Machine-learning estimates, not calculations

Formula; Theory; Work of interfacial separation [J m-2]
BaCeO₃ (010) on a LiF (100) substrate; ML-r2SCAN+rVV10; 0.63
Fm-3m Co2MnSn(111) on Fd-3m LuRh2(100); ML-r2SCAN+rVV10; 4.15
BaMgF₄ (010) on a RbAu (100) substrate; ML-r2SCAN+rVV10; 0.43
Ir₂Si (001) on a TbHg (100) substrate; ML-r2SCAN+rVV10; 4.05